ML-r2SCAN predicts that Ir3Ga4Ge3 in Im-3m has an absorption cross section per particle volume (C_abs/V) for a small sphere immersed in water, 700 to 1350 nm of 6.72 μm²/μm³.
ML-r2SCAN predicts that TiNi2Pd in Fd-3m, cubic has an absorption cross section per particle volume (C_abs/V) for a small sphere immersed in water, 700 to 1350 nm of 2.33 μm²/μm³.
ML-r2SCAN gives Pd4Cu5Sn in P-1, triclinic an absorption cross section per particle volume (C_abs/V) for a small sphere immersed in water, 700 to 1350 nm of 4.54 μm²/μm³.
ML-r2SCAN+rVV10 gives NaYC in P3m1 an absorption cross section per particle volume (C_abs/V) for a small sphere immersed in water, 700 to 1350 nm of 10.7 μm²/μm³.
ML-r2SCAN predicts that CuNi4Te in F-43m, cubic has an absorption cross section per particle volume (C_abs/V) for a small sphere immersed in water, 700 to 1350 nm of 4.44 μm²/μm³.
ML-r2SCAN predicts that V8Ni in I4/mmm has an absorption cross section per particle volume (C_abs/V) for a small sphere immersed in water, 700 to 1350 nm of 3.48 μm²/μm³.
ML-r2SCAN predicts that AlHf2Ru3 in P-3m1, trigonal has an absorption cross section per particle volume (C_abs/V) for a small sphere immersed in water, 700 to 1350 nm of 5.81 μm²/μm³.
ML-r2SCAN+rVV10 gives Ba2Ge5Sb4 in Fmmm, orthorhombic an absorption cross section per particle volume (C_abs/V) for a small sphere immersed in water, 700 to 1350 nm of 4.39 μm²/μm³.
ML-r2SCAN gives CuYbPd2 in P4/mmm, tetragonal an absorption cross section per particle volume (C_abs/V) for a small sphere immersed in water, 700 to 1350 nm of 5.64 μm²/μm³.
ML-r2SCAN predicts that MgZr3In3N2 in Pc, monoclinic has an absorption cross section per particle volume (C_abs/V) for a small sphere immersed in water, 700 to 1350 nm of 4.33 μm²/μm³.
ML-r2SCAN gives Ag5InSn2 in I4/mmm, tetragonal an absorption cross section per particle volume (C_abs/V) for a small sphere immersed in water, 700 to 1350 nm of 2.31 μm²/μm³.
ML-r2SCAN+rVV10 predicts that CuPtSe4 in P2/m, monoclinic has an absorption cross section per particle volume (C_abs/V) for a small sphere immersed in water, 700 to 1350 nm of 5.04 μm²/μm³.
ML-r2SCAN gives NdAg2B2 in I4/mmm, tetragonal an absorption cross section per particle volume (C_abs/V) for a small sphere immersed in water, 700 to 1350 nm of 7.06 μm²/μm³.
ML-r2SCAN predicts that BaMgCuAs2 in I-4m2, tetragonal has an absorption cross section per particle volume (C_abs/V) for a small sphere immersed in water, 700 to 1350 nm of 13.9 μm²/μm³.
ML-r2SCAN predicts that WTiZn in Cmcm has an absorption cross section per particle volume (C_abs/V) for a small sphere immersed in water, 700 to 1350 nm of 4.37 μm²/μm³.
ML-r2SCAN+rVV10 predicts that Lu10Se3 in R-3m, rhombohedral has an absorption cross section per particle volume (C_abs/V) for a small sphere immersed in water, 700 to 1350 nm of 6.77 μm²/μm³.
ML-r2SCAN+rVV10 gives SrAg3 in P-1, triclinic an absorption cross section per particle volume (C_abs/V) for a small sphere immersed in water, 700 to 1350 nm of 4.57 μm²/μm³.
ML-r2SCAN gives U2MgSi in P4/mmm, tetragonal an absorption cross section per particle volume (C_abs/V) for a small sphere immersed in water, 700 to 1350 nm of 4.24 μm²/μm³.
ML-r2SCAN+rVV10 predicts that SrZrSe3 in P63/mmc, hexagonal has an absorption cross section per particle volume (C_abs/V) for a small sphere immersed in water, 700 to 1350 nm of 3.98 μm²/μm³.
ML-r2SCAN predicts that Sr2Ir3Al9 in Cmcm, orthorhombic has an absorption cross section per particle volume (C_abs/V) for a small sphere immersed in water, 700 to 1350 nm of 7.70 μm²/μm³.
ML-r2SCAN gives CeHfW4 in I213, cubic an absorption cross section per particle volume (C_abs/V) for a small sphere immersed in water, 700 to 1350 nm of 3.70 μm²/μm³.
ML-r2SCAN gives YZrRh in Pnma, orthorhombic an absorption cross section per particle volume (C_abs/V) for a small sphere immersed in water, 700 to 1350 nm of 6.20 μm²/μm³.
ML-r2SCAN+rVV10 predicts that Ho4Nb9CoSb2C6 in C2/m has an absorption cross section per particle volume (C_abs/V) for a small sphere immersed in water, 700 to 1350 nm of 5.38 μm²/μm³.
ML-r2SCAN predicts that Pt2Mn in Immm, orthorhombic has an absorption cross section per particle volume (C_abs/V) for a small sphere immersed in water, 700 to 1350 nm of 3.71 μm²/μm³.
ML-r2SCAN predicts that MgAg2Mn6 in Cmmm, orthorhombic has an absorption cross section per particle volume (C_abs/V) for a small sphere immersed in water, 700 to 1350 nm of 5.63 μm²/μm³.
ML-r2SCAN predicts that Y2MoCo in P4/mmm, tetragonal has an absorption cross section per particle volume (C_abs/V) for a small sphere immersed in water, 700 to 1350 nm of 4.89 μm²/μm³.
ML-r2SCAN predicts that Ca8Ga5Si5Ag2 in Cmcm has an absorption cross section per particle volume (C_abs/V) for a small sphere immersed in water, 700 to 1350 nm of 5.32 μm²/μm³.
ML-r2SCAN gives CaAg5Ga2 in Immm an absorption cross section per particle volume (C_abs/V) for a small sphere immersed in water, 700 to 1350 nm of 3.19 μm²/μm³.
ML-r2SCAN predicts that Ba4Au3Bi in I4/mmm, tetragonal has an absorption cross section per particle volume (C_abs/V) for a small sphere immersed in water, 700 to 1350 nm of 7.97 μm²/μm³.
ML-r2SCAN gives La3Ir4Ge2Si2 in Immm an absorption cross section per particle volume (C_abs/V) for a small sphere immersed in water, 700 to 1350 nm of 5.81 μm²/μm³.
ML-r2SCAN gives NbBeGa2 in P4/mmm an absorption cross section per particle volume (C_abs/V) for a small sphere immersed in water, 700 to 1350 nm of 7.36 μm²/μm³.
ML-r2SCAN gives Cr5Al8 in P4/mbm an absorption cross section per particle volume (C_abs/V) for a small sphere immersed in water, 700 to 1350 nm of 3.87 μm²/μm³.